crystal  method  remark  conduction band discontinuity ΔEc (positive if higher in the second layer) [eV]
β-Al₁.₂₅In₀.₂₅Ga₀.₅O₃/β-(Al₀.₆₂₅Ga₀.₃₇₅)₂O₃ heterojunction, pseudomorphic on β-AlIn₀.₅Ga₀.₅O₃(2̄01)  an ML model of a dielectric-dependent hybrid with spin–orbit coupling  this method failed a lab check  0.2
β-Al₀.₂₅In₀.₅Ga₁.₂₅O₃/β-AlGaO₃ heterojunction, pseudomorphic on β-Al₀.₂₅In₀.₂₅Ga₁.₅O₃(2̄01)  an ML model of a dielectric-dependent hybrid with spin–orbit coupling  this method failed a lab check  0.8
Sr₀.₅Pb₀.₅Sn₀.₇₅Ti₀.₂₅O₃/KTa₀.₂₅Sb₀.₇₅O₃ heterojunction, pseudomorphic on Sr₀.₅Pb₀.₅Sn₀.₇₅Ti₀.₂₅O₃(001)  an ML model of a dielectric-dependent hybrid with spin–orbit coupling  this method failed a lab check  -2.3
β-(In₀.₂₅Ga₀.₇₅)₂O₃/β-(Al₀.₁₂₅Ga₀.₈₇₅)₂O₃ heterojunction, pseudomorphic on β-Ga₂O₃(010)  an ML model of a dielectric-dependent hybrid with spin–orbit coupling  this method failed a lab check  0.7
Sr₀.₅Pb₀.₅SnO₃/LaScO₃ heterojunction, pseudomorphic on SrHf₀.₅Sn₀.₅O₃(001)  an ML model of a dielectric-dependent hybrid with spin–orbit coupling  this method failed a lab check  2.5
BaTiO3/CaZrO3 on KNbO3(001)  an ML model of a dielectric-dependent hybrid with spin–orbit coupling  this method failed a lab check  2.2
β-Al0.75Ga1.25O3/β-Al0.5In0.25Ga1.25O3 on β-Al1.5Ga0.5O3(010)  an ML model of a dielectric-dependent hybrid with spin–orbit coupling  this method failed a lab check  -0.7
Sr₀.₅Pb₀.₅Zr₀.₂₅Ti₀.₇₅O₃/Sr₀.₅Pb₀.₅ZrO₃ heterojunction, pseudomorphic on SrSn₀.₅Ti₀.₅O₃(001)  an ML model of a dielectric-dependent hybrid with spin–orbit coupling  this method failed a lab check  1.5
NaNb₀.₇₅Sb₀.₂₅O₃/BiGaO₃ heterojunction, pseudomorphic on LaScO₃(001)  an ML model of a dielectric-dependent hybrid with spin–orbit coupling  this method failed a lab check  0.6
β-(Al₀.₇₅Ga₀.₂₅)₂O₃/β-Al₀.₇₅In₀.₅Ga₀.₇₅O₃ heterojunction, pseudomorphic on β-Al₀.₇₅Ga₁.₂₅O₃(001)  an ML model of a dielectric-dependent hybrid with spin–orbit coupling  this method failed a lab check  -1.4
SrSnO₃/SrTi₀.₂₅Ge₀.₇₅O₃ heterojunction, pseudomorphic on SrGeO₃(001)  an ML model of a dielectric-dependent hybrid with spin–orbit coupling  this method failed a lab check  0.2
AgNbO3/K0.5Ag0.5SbO3 on KTaO3(001)  an ML model of a dielectric-dependent hybrid with spin–orbit coupling  this method failed a lab check  -1.5
Bi₀.₅Y₀.₅Al₀.₅In₀.₅O₃/AgTaO₃ heterojunction, pseudomorphic on LaGaO₃(001)  an ML model of a dielectric-dependent hybrid with spin–orbit coupling  this method failed a lab check  -1.1
CaHfO₃/Ba₀.₅Pb₀.₅ZrO₃ heterojunction, pseudomorphic on PbSnO₃(001)  an ML model of a dielectric-dependent hybrid with spin–orbit coupling  this method failed a lab check  -1.5
PbZr₀.₇₅Ti₀.₂₅O₃/Sr₀.₅Pb₀.₅TiO₃ heterojunction, pseudomorphic on Sr₀.₅Ca₀.₅ZrO₃(001)  an ML model of a dielectric-dependent hybrid with spin–orbit coupling  this method failed a lab check  -0.5
KTaO₃/YAl₀.₅Lu₀.₅O₃ heterojunction, pseudomorphic on PbSn₀.₅Ti₀.₅O₃(001)  an ML model of a dielectric-dependent hybrid with spin–orbit coupling  this method failed a lab check  3.2
β-InBiO₃/β-(Al₀.₃₇₅Ga₀.₆₂₅)₂O₃ heterojunction, pseudomorphic on β-Al₁.₅In₀.₂₅Ga₀.₂₅O₃(010)  an ML model of a dielectric-dependent hybrid with spin–orbit coupling  this method failed a lab check  1.2
Ca₀.₅Pb₀.₅SnO₃/SrHf₀.₂₅Sn₀.₇₅O₃ heterojunction, pseudomorphic on PrScO₃(001)  an ML model of a dielectric-dependent hybrid with spin–orbit coupling  this method failed a lab check  0.7
PbHfO3/KNbO3 on CaZr0.75Ti0.25O3(001)  an ML model of a dielectric-dependent hybrid with spin–orbit coupling  this method failed a lab check  -0.9
YScO₃/PbTi₀.₇₅Ge₀.₂₅O₃ heterojunction, pseudomorphic on Sr₀.₅Pb₀.₅Zr₀.₂₅Ti₀.₇₅O₃(001)  an ML model of a dielectric-dependent hybrid with spin–orbit coupling  this method failed a lab check  -3.2
Ba0.5Ca0.5HfO3/KNb0.5Sb0.5O3 on SrTiO3(001)  an ML model of a dielectric-dependent hybrid with spin–orbit coupling  this method failed a lab check  -1.3
K₀.₅Ag₀.₅TaO₃/SrZrO₃ heterojunction, pseudomorphic on SrTiO₃(001)  an ML model of a dielectric-dependent hybrid with spin–orbit coupling  this method failed a lab check  1.8
YLuO₃/CaHf₀.₂₅Sn₀.₇₅O₃ heterojunction, pseudomorphic on Ba₀.₅Sr₀.₅ZrO₃(001)  an ML model of a dielectric-dependent hybrid with spin–orbit coupling  this method failed a lab check  -2.2
β-Ga₂O₃/β-(Al₀.₆₂₅Ga₀.₃₇₅)₂O₃ heterojunction, pseudomorphic on β-AlIn₀.₂₅Ga₀.₇₅O₃(2̄01)  an ML model of a dielectric-dependent hybrid with spin–orbit coupling  this method failed a lab check  1.0